Output of a DFT surrogate for materials that may not exist (not calculations).

| Crystal | Functional | Remark | Effective work function [eV] |
|---|---|---|---|
| film of crystalline Zr3WC4 on amorphous HfO2 | ML-DFT (r2SCAN) | a learned potential made the glass; this method failed a lab check | 4.03 |
| crystalline PtWC2 on amorphous HfO2 with 2 O/nm² between them | ML-DFT (r2SCAN) | a learned potential made the glass; this method failed a lab check | 5.07 |
| film of AlIr on amorphous HfO2, with 7 interfacial O atoms per nm² | ML-DFT (r2SCAN) | a learned potential made the glass; this method failed a lab check | 4.46 |
| film of Ga3Cr on amorphous HfO2 | ML-DFT (r2SCAN) | a learned potential made the glass; this method failed a lab check | 3.83 |
| film of NiTc on amorphous Al2O3 | ML-DFT (r2SCAN) | a learned potential made the glass; this method failed a lab check | 4.37 |
| film of BaOs on amorphous HfO2 | ML-DFT (r2SCAN) | a learned potential made the glass; this method failed a lab check | 3.31 |
| film of crystalline Mo3Ta on amorphous HfO2 | ML-DFT (r2SCAN) | a learned potential made the glass; this method failed a lab check | 3.91 |
| film of BaCo on amorphous Al2O3 | ML-DFT (r2SCAN) | a learned potential made the glass; this method failed a lab check | 3.23 |
| film of crystalline Zr3ScN4 on amorphous HfO2 | ML-DFT (r2SCAN) | a learned potential made the glass; this method failed a lab check | 3.40 |
| film of RhZr on amorphous ZrO2 | ML-DFT (r2SCAN) | a learned potential made the glass; this method failed a lab check | 3.79 |
| film of crystalline Ta3WN4 on amorphous HfSiO4, with 4.5 interfacial O atoms per nm² | ML-DFT (r2SCAN) | a learned potential made the glass; this method failed a lab check | 5.27 |
| film of largely disordered Au3Pb on amorphous HfSiO4 | ML-DFT (r2SCAN) | a learned potential made the glass; this method failed a lab check | 4.60 |
| film of AlRu on amorphous SiO2 | ML-DFT (r2SCAN) | a learned potential made the glass; this method failed a lab check | 4.03 |
| crystalline Cr3Pt on amorphous Al2O3 | ML-DFT (r2SCAN) | a learned potential made the glass; this method failed a lab check | 4.54 |
| film of TiSi on amorphous ZrO2 | ML-DFT (r2SCAN) | a learned potential made the glass; this method failed a lab check | 3.87 |
| film of CaTc on amorphous HfO2, with 7 interfacial O atoms per nm² | ML-DFT (r2SCAN) | a learned potential made the glass; this method failed a lab check | 3.36 |
| Bi3Hf on amorphous HfO2 | ML-DFT (r2SCAN) | a learned potential made the glass; this method failed a lab check | 3.85 |
| Fe on amorphous HfO2 | ML-DFT (r2SCAN) | a learned potential made the glass; this method failed a lab check | 4.17 |
| film of SnIr on amorphous ZrO2 | ML-DFT (r2SCAN) | a learned potential made the glass; this method failed a lab check | 4.32 |
| film of LuCd on amorphous Al2O3 | ML-DFT (r2SCAN) | a learned potential made the glass; this method failed a lab check | 3.44 |
| film of IrZn on amorphous ZrO2, with 7 interfacial O atoms per nm² | ML-DFT (r2SCAN) | a learned potential made the glass; this method failed a lab check | 5.00 |
| largely disordered La3Nb on amorphous ZrO2 | ML-DFT (r2SCAN) | a learned potential made the glass; this method failed a lab check | 3.51 |
| Ru3Mg on amorphous Al2O3 | ML-DFT (r2SCAN) | a learned potential made the glass; this method failed a lab check | 3.60 |
| film of W3Lu on amorphous ZrO2, with 7 interfacial O atoms per nm² | ML-DFT (r2SCAN) | a learned potential made the glass; this method failed a lab check | 3.66 |